To the reader: each result here is what a machine-learned model estimates the named functional would give, not a calculation or measurement. Some random noise has been added.

The entry for one germanium atom in place of a host Mo atom and a vacancy on the Se sublattice on neighbouring sites in 1L-MoSe2 records the ML-DFT-HSE06 binding energy (energy released when two neutral defects form a neutral pair) as 2.4 eV.
Turning to an interstitial silver atom at the junction of a-Sc0.9Hf0.1O1.55 and Si (100) (remark: an idealized interface; a learned potential made the glass), the ML-DFT-r2SCAN dopant segregation energy amounts to -1.15 eV.
What does ML-DFT-r2SCAN give for the interface segregation energy (referenced to the dopant inside the semiconductor, negative if the best interface site attracts it) of indium occupying one Si site placed at the Zn-on-Si (110) interface (remark: an idealized interface)? about -1.8 eV.
Entry for an extra tungsten atom between lattice sites at the junction of RuZn3 and Si (100) (remark: an idealized interface): ML-DFT-r2SCAN segregation energy per dopant atom = -2.65 eV.
The ML-DFT-r2SCAN prediction for the segregation energy per dopant atom of lithium at an interstitial site at the Ge (111) face beneath a layer of Li (remark: an idealized interface) is -0.2 eV.
The short answer is that the ML-DFT-HSE06 binding energy (positive if they attract) (between neutral defects) for the Pt–Ge complex (Pt_i–Ge_Zn) in zinc-blende ZnS is 2.3 eV.
What does ML-DFT-HSE06 give for the capture energy (drop in energy on adding one neutral interstitial to the neutral cluster) of the complex formed when an interstitial hafnium atom joins the dopant-decorated vacancy B4V in elemental silicon (Si)? 5.1 eV.
Here the binding energy of the complex (neutral defects, isolated defects minus complex) for interstitial chlorine next to an oxygen vacancy defect in tetragonal strontium titanium trioxide (I4/mcm) is given by ML-DFT-HSE06 as about 6.7 eV.
Turning to a pair made of a Ta interstitial and a Zn interstitial (Ta_i–Zn_i) in silicon (Si), the ML-DFT-HSE06 association energy (neutral defects, positive means attraction) amounts to about 1.1 eV.
For Au_{Si}-Co_{i} in zinc-blende Si0.5Ge0.5 (ordered alloy), the binding energy (positive if they attract) (between neutral defects) at the ML-DFT-HSE06 level of theory is about 0.87 eV.
Next is the Ti5Sn3/Si (100) heterointerface hosting substitutional germanium (remark: an idealized interface), where ML-DFT-r2SCAN puts the bulk-to-interface segregation energy at 0.0 eV.
For the E$_{bind}$ (energy released on pairing) for neutral defects for interstitial Pd next to interstitial Ru in alpha-quartz GeO2 (P3121), the ML-DFT-HSE06 value is 2.1 eV.
For aluminum on the Si sublattice at the interface of a-Al0.6Nd0.4O1.5 on Si (100) (remark: an idealized interface; a learned potential made the glass), the solute segregation energy (energy with the dopant at its preferred interface site less that with it in the semiconductor) expected from ML-DFT-r2SCAN is -1.4 eV.
Density functional theory with ML-DFT-r2SCAN puts the relaxed work of separation for Ti (0001)/SnO2 (110) with hydrogen at 2/3 monolayer coverage between film and substrate (remark: not checked against measurements) at about 5.39 J m⁻².
ML-DFT-HSE06 puts the binding energy (positive if they attract) (between neutral defects) for a scandium–oxygen defect pair (Sc_i–O_Te) in zinc telluride at about 0.9 eV.
Modelling the zirconium interstitial in the interfacial region of a-TiO2/Ge (100) (remark: an idealized interface; a learned potential made the glass) with ML-DFT-r2SCAN, one finds that the dopant segregation energy (positive if the dopant prefers the semiconductor interior to every interface site) is -6.49 eV.
